A fitted model's guesses for possibly hypothetical materials (not first-principles results):

When orthorhombic Hf4H4Br4S4Pb3 (Pbcn) is calculated with ML-r2SCAN+rVV10 shifted to the HSE06 gap, the double refraction for 589 nm light is 0.28.

When S16Br18N2 (P-1) is calculated with ML-r2SCAN+rVV10 shifted to the HSE06 gap, the double refraction for 589 nm light is 0.41.

When monoclinic C15H10O6Zn (P2/c) is calculated with ML-r2SCAN+rVV10 shifted to the HSE06 gap, the double refraction for 589 nm light is 0.63.

We ran ML-r2SCAN+U shifted to the HSE06 gap on trigonal MnLa4B2O10 (P-3m1) and found that its double refraction for 589 nm light is 0.0217.